ML-r2SCAN meta-GGA predicts that Al4 Y3 [Cmcm] has a mean interband ε2 from 800 to 2500 nm of 34.3. ML-r2SCAN meta-GGA gives Ga1 Sr4 Zn3 [Pmm2] a mean interband ε2 from 800 to 2500 nm of 27.2. ML-r2SCAN meta-GGA gives As1 Si1 Sr1 [P-6m2] a mean interband ε2 from 800 to 2500 nm of 12.7. ML-r2SCAN meta-GGA gives HfY5Cr4 [P4/mmm] a mean interband ε2 from 800 to 2500 nm of 26.7. ML-r2SCAN meta-GGA gives Cu3 Ni1 S1 Se3 [Cm] a mean interband ε2 from 800 to 2500 nm of 28.5. ML-r2SCAN meta-GGA predicts that Ge3 Mn15 Ni2 Pd2 Rh18 [P-43m] has a mean interband ε2 from 800 to 2500 nm of 30.9. ML-r2SCAN meta-GGA gives SrYPdPt [Amm2] a mean interband ε2 from 800 to 2500 nm of 20.0. ML-r2SCAN meta-GGA gives Au2 Ca1 Sr2 [Immm] a mean interband ε2 from 800 to 2500 nm of 31.3. ML-r²SCAN+rVV10 predicts that Y2InTe4 [Cmcm] has a mean interband ε2 from 800 to 2500 nm of 3.2. ML-r2SCAN meta-GGA gives Ce2 N2 Sc3 Ti3 [Cm] a mean interband ε2 from 800 to 2500 nm of 36.8. ML-r2SCAN meta-GGA gives Cu1 Sc1 Zn2 [Fm-3m] a mean interband ε2 from 800 to 2500 nm of 22.5. ML-r2SCAN meta-GGA predicts that Ge1 Li1 Nd1 [P-62m] has a mean interband ε2 from 800 to 2500 nm of 13.6. ML-r2SCAN meta-GGA predicts that Cd2 Pt7 [P-31m] has a mean interband ε2 from 800 to 2500 nm of 55.5. ML-r2SCAN meta-GGA gives N1 V2 Zn1 [P63/mmc] a mean interband ε2 from 800 to 2500 nm of 35.9. ML-r2SCAN meta-GGA predicts that Al9 Ca3 Cu7 Pd6 Sc13 [P-62m] has a mean interband ε2 from 800 to 2500 nm of 37.9. ML-r2SCAN meta-GGA predicts that Cl2 Ga2 Mg1 Sr1 [P-3m1] has a mean interband ε2 from 800 to 2500 nm of 5.6.